formula & space group & case & functional & remark & result \\
\hline
Ca₈Pd₂Ag & #8 & - & ML-r²SCAN, quasi-harmonic to first order & - & mean linear thermal expansion at 300 K by r2SCAN 17.0 10⁻⁶/K \\
NbCrBi(201) surface & #62 & - & ML-r2SCAN meta-GGA & - & work function 4.08 eV \\
ZnS0.4375Se0.375Te0.1875/Zn0.5625Cd0.4375S0.5625Te0.4375 on MgS(001) & - & - & ML-HSE06 with spin–orbit coupling & this method failed a lab check & electron barrier from the first layer into the second -0.24 eV \\
PdSnS₃ & #55 & - & ML-GW (G0W0 from r²SCAN) & - & estimated band gap 1.96 eV \\
SrSO3 & Pm-3m & (100) surface & ML-r2SCAN meta-GGA & - & surface energy 0.22 J/m² \\
LiAlV₂O₄(001) surface & #10 & - & ML-r2SCAN meta-GGA & - & ionization potential 1.96 eV \\
MgHgSe2 & I-42d & (110) surface & ML-r²SCAN+rVV10 & - & ionization potential 6.13 eV \\
TiN(001) on Al2SiO5(001) (andalusite structure) & - & - & ML-r²SCAN+rVV10 with HSE06 band edges & - & electron barrier 2.51 eV \\
Zn₇O₂(PO₆)(PO₄) & #74 & - & ML-r2SCAN meta-GGA & - & hole mass 1.77 m_e \\
silicon-tellurium-sulfur glass (27 at.% Si, 64 at.% Te and 9 at.% S) & - & - & ML-r²SCAN with HSE06's shift & a learned potential made the glass; this method failed a lab check & estimated Tauc gap 1.03 eV \\
C₂₈H₃₈Cl₂Cu₂N₂P₂PdS₂ & #2 & - & ML-r²SCAN+rVV10 & - & shear modulus 5.0 GPa \\
monolayer α-In2Se3 (octahedral In down) on TaN(100) & - & - & ML-r²SCAN+rVV10 & - & unrelaxed work of separation 2.91 J/m² \\
monolayer WSe2 on AuAl2(111) & - & - & ML-r²SCAN+rVV10 with HSE06 band edges & this method failed a lab check & electron barrier 0.73 eV \\
C₉H₁₄N₂O₂ & #2 & - & ML-r²SCAN+rVV10 & - & hole mass 8.9 m_e \\
Sr2CrVO6 & Fm-3m & - & ML-HSE06 hybrid DFT & - & electronic permittivity 6.24 \\
WRuBi(112̄1) surface & #189 & - & ML-r2SCAN meta-GGA & - & adsorption energy of O by r2SCAN -1.04 eV \\